Estimates, from a fitted model

Each compound, then its ML-estimated band gap [eV]
RbBaPSe4 (Pnma) is 2.77
K3LaI6 is 3.91
Na2Ge0.85Ti0.15O3 is 4.46
Sn0.1Ge0.9Bi4Te7 is 0.20
CuGa0.3In0.7S2 is 1.68
CsYS2 is 3.89
Cd3AsS4Br is 2.54
GeSb is 0.63